Estimates from a network trained on simulations for materials that may not exist (not simulated directly):

With ML-r2SCAN, we obtain for a-Zr-Si-Al (22 at.% Si and 17 at.% Al, balance Zr) (remark: a learned potential made the glass; the modulus is about 15% above a fully relaxed glass's) a Young's modulus E of 121 GPa.
Calculations on amorphous Ta61Ni23Zr16 with ML-r2SCAN (remark: a learned potential made the glass; the modulus is about 15% above a fully relaxed glass's) yield a Young's modulus E of 117 GPa.
Calculations on amorphous Zr51Ni36As13 with ML-r2SCAN (remark: a learned potential made the glass; the modulus is about 15% above a fully relaxed glass's) yield a Young's modulus E of 98 GPa.
With ML-r²SCAN+rVV10, we obtain for melt-quenched amorphous boron germanium oxide (B0.5Ge0.5O1.75) (remark: a learned potential made the glass) a Young's modulus E of 34 GPa.
Calculations on melt-quenched amorphous aluminum tantalum lanthanum oxide (Al0.62Ta0.3La0.08O1.8) with ML-r²SCAN+rVV10 (remark: a learned potential made the glass) yield a Young's modulus E of 122 GPa.
Calculations on amorphous Si46Al26B15Ca13 oxide with ML-r²SCAN+rVV10 (remark: a learned potential made the glass) yield a Young's modulus E of 68 GPa.
Calculations on melt-quenched amorphous Al-S-Ge-In (34 at.% S, 24 at.% Ge and 5 at.% In, balance Al) with ML-r²SCAN+rVV10 (remark: a learned potential made the glass) yield a Young's modulus E of 71 GPa.
With ML-r²SCAN+rVV10, we obtain for melt-quenched amorphous ITO (In:Sn = 92:8) (remark: a learned potential made the glass) a Young's modulus E of 111 GPa.
Calculations on melt-quenched amorphous Te-Ge-S-Si (30 at.% Ge, 19 at.% S and 12 at.% Si, balance Te) with ML-r²SCAN+rVV10 (remark: a learned potential made the glass) yield a Young's modulus E of 22 GPa.
Calculations on amorphous Al32Y27S26Hf15 oxynitride with 19% N with ML-r²SCAN+rVV10 (remark: a learned potential made the glass) yield a Young's modulus E of 115 GPa.
With ML-r²SCAN+rVV10, we obtain for melt-quenched amorphous S-Ga-Si (29 at.% Ga and 27 at.% Si, balance S) (remark: a learned potential made the glass) a Young's modulus E of 55 GPa.
Calculations on melt-quenched amorphous SiAlON (34.6 at.% Si, 3.4 at.% Al, 37.2 at.% O and 24.8 at.% N) with ML-r²SCAN+rVV10 (remark: a learned potential made the glass) yield a Young's modulus E of 144 GPa.
Calculations on melt-quenched amorphous lanthanum sodium zirconium oxide (La0.86Na0.08Zr0.06O1.45) with ML-r²SCAN+rVV10 (remark: a learned potential made the glass) yield a Young's modulus E of 76 GPa.
Calculations on melt-quenched amorphous hafnium titanium zirconium aluminum oxide (Hf0.62Ti0.26Zr0.06Al0.06O1.97) with ML-r²SCAN+rVV10 (remark: a learned potential made the glass) yield a Young's modulus E of 143 GPa.
Calculations on a-Co-Hf-Zr (21 at.% Hf and 14 at.% Zr, balance Co) with ML-r2SCAN (remark: a learned potential made the glass; the modulus is about 15% above a fully relaxed glass's) yield a Young's modulus E of 121 GPa.
Calculations on melt-quenched amorphous silicon lithium titanium oxide (Si0.52Li0.4Ti0.08O1.4) with ML-r²SCAN+rVV10 (remark: a learned potential made the glass) yield a Young's modulus E of 71 GPa.
With ML-r²SCAN+rVV10, we obtain for melt-quenched amorphous tungsten(VI) oxide (remark: a learned potential made the glass) a Young's modulus E of 40 GPa.
Calculations on melt-quenched amorphous SiC0.159N1.114 (mass density 3.097 g cm⁻³) with ML-r²SCAN+rVV10 (remark: a learned potential made the glass) yield a Young's modulus E of 290 GPa.
With ML-r²SCAN+rVV10, we obtain for melt-quenched amorphous Te-Ge-Ga (29 at.% Ge and 23 at.% Ga, balance Te) (remark: a learned potential made the glass) a Young's modulus E of 33 GPa.
Calculations on amorphous Al68Nb17Sr15 oxide with ML-r²SCAN+rVV10 (remark: a learned potential made the glass) yield a Young's modulus E of 109 GPa.
With ML-r²SCAN+rVV10, we obtain for amorphous Si72Bi28 oxide (remark: a learned potential made the glass) a Young's modulus E of 56 GPa.
Calculations on amorphous B52Ir40Mg8 oxide with ML-r²SCAN+rVV10 (remark: a learned potential made the glass) yield a Young's modulus E of 64 GPa.
With ML-r²SCAN+rVV10, we obtain for melt-quenched amorphous SiB0.315N0.537 (mass density 2.666 g cm⁻³) (remark: a learned potential made the glass) a Young's modulus E of 173 GPa.
Calculations on melt-quenched amorphous gallium titanium oxide (Ga0.55Ti0.45O1.725) with ML-r²SCAN+rVV10 (remark: a learned potential made the glass) yield a Young's modulus E of 113 GPa.
With ML-r2SCAN, we obtain for a-Fe-B-Ge (17 at.% B and 8 at.% Ge, balance Fe) (remark: a learned potential made the glass; the modulus is about 15% above a fully relaxed glass's) a Young's modulus E of 157 GPa.
Calculations on melt-quenched amorphous Si-P-N-Nb (39 at.% P, 13 at.% N and 7 at.% Nb, balance Si) with ML-r2SCAN (remark: a learned potential made the glass; the modulus is about 15% above a fully relaxed glass's) yield a Young's modulus E of 88 GPa.
With ML-r²SCAN+rVV10, we obtain for melt-quenched amorphous hafnium zirconium silicon scandium oxide (Hf0.47Zr0.36Si0.11Sc0.06O1.97) (remark: a learned potential made the glass) a Young's modulus E of 135 GPa.
With ML-r²SCAN+rVV10, we obtain for melt-quenched amorphous tin indium magnesium gallium oxide (Sn0.53In0.31Mg0.08Ga0.08O1.725) (remark: a learned potential made the glass) a Young's modulus E of 122 GPa.
Calculations on melt-quenched amorphous silicon calcium zinc oxide (Si0.48Ca0.41Zn0.11O1.48) with ML-r²SCAN+rVV10 (remark: a learned potential made the glass) yield a Young's modulus E of 73 GPa.
Calculations on melt-quenched amorphous gallium tin phosphorus oxide (Ga0.62Sn0.26P0.12O1.75) with ML-r²SCAN+rVV10 (remark: a learned potential made the glass) yield a Young's modulus E of 109 GPa.
Calculations on a-W-Al-Ni-Mo (31 at.% Al, 23 at.% Ni and 10 at.% Mo, balance W) with ML-r2SCAN (remark: a learned potential made the glass; the modulus is about 15% above a fully relaxed glass's) yield a Young's modulus E of 176 GPa.
With ML-r2SCAN, we obtain for a-Ti-Si-W (31 at.% Si and 30 at.% W, balance Ti) (remark: a learned potential made the glass; the modulus is about 15% above a fully relaxed glass's) a Young's modulus E of 182 GPa.